Estimated by a model fitted to DFT

| Formula | Theory | Remark | Work of interfacial separation [J/m2] |
|---|---|---|---|
| PdCoO₂(0001) (R3̄m) on MoC(101̄0) (P6̄m2) | ML-r2SCAN+rVV10 | - | 5.35 |
| Co₂B(101) (I4/mcm) on Rh(110) (Fm3̄m) | ML-r2SCAN+rVV10 | - | 4.39 |
| WSi₂(101) (I4/mmm) on Ba₂ZnO₃(001) (C2/c) | ML-r2SCAN+rVV10 | this method failed a lab check: work of separation | 1.34 |
| SrGeO₃(101̄) (C2/c) on Ag₂BaSnS₄(001) (I222) | ML-r2SCAN+rVV10 | - | 0.76 |
| Ti₆Ge₅(110) (Ibam) on DyH₂(110) (Fm3̄m) | ML-r2SCAN+rVV10 | - | 1.86 |
| Na(100) (Im3̄m) on NaCl(100) (Fm3̄m) | ML-r2SCAN+rVV10 | this method failed a lab check: work of separation | 0.14 |
| Ta(110) (Im3̄m) on Rb₂O(111) (Fm3̄m) | ML-r2SCAN+rVV10 | this method failed a lab check: work of separation | 0.46 |
| CuAu₃(111) (Pm3̄m) on FeNi₃(111) (Pm3̄m) | ML-r2SCAN+rVV10 | - | 3.23 |
| Sr₂TiO₄(001) (I4/mmm) on BaWO₄(112) (I4₁/a) | ML-r2SCAN+rVV10 | - | 0.79 |
| YGe(001) (Cmcm) on Al(111) (Fm3̄m) | ML-r2SCAN+rVV10 | - | 1.66 |
| R-3m MgAl2Se4(0001) on Pnma SrY2O4(100) | ML-r2SCAN+rVV10 | - | 0.28 |
| Zr₃Si(110) (P4₂/n) on Nb₂AlC(0001) (P6₃/mmc) | ML-r2SCAN+rVV10 | - | 4.32 |
| CaMg₂N₂(101̄1) (P3̄m1) on HfZrO₄(101) (P1̄) [baddeleyite (-101)] | ML-r2SCAN+rVV10 | - | 1.72 |
| Cu(100) (Fm3̄m) on As(0001) (R3̄m) | ML-r2SCAN+rVV10 | - | 1.42 |
| I4/mmm NbPd3(001) on Fd-3m Si(111) | ML-r2SCAN+rVV10 | this method failed a lab check: work of separation | 3.61 |
| Li₂AgSb(110) (F4̄3m) on CaF₂(110) (Fm3̄m) | ML-r2SCAN+rVV10 | - | 0.93 |
| YScO₃(100) (Pnma) on AgCl(100) (Fm3̄m) | ML-r2SCAN+rVV10 | - | 0.86 |
| HoTl(110) (Pm3̄m) on PrPt₂(110) (Fd3̄m) | ML-r2SCAN+rVV10 | - | 2.95 |
| Im-3m V(100) on I4/mcm Co2B(101) | ML-r2SCAN+rVV10 | - | 4.87 |
| Sr₃Ti₂O₇(001) (I4/mmm) on Ag₂ZnSnS₄(110) (I4̄2m) | ML-r2SCAN+rVV10 | - | 0.55 |
| Pnnm Pd2B(110) on Ibam Ba2ZnBi2(011) | ML-r2SCAN+rVV10 | this method failed a lab check: work of separation | 1.67 |
| YGa₂(101̄1) (P6/mmm) on Ni₃Sn₄(100) (C2/m) | ML-r2SCAN+rVV10 | - | 2.7 |
| Pm-3m YZn(100) on C2221 Y3TaO7(100) | ML-r2SCAN+rVV10 | this method failed a lab check: work of separation | 1.57 |
| Ag₂O₃(010) (Fdd2) on MnPS₃(001) (C2/m) | ML-r2SCAN+rVV10 | - | 0.75 |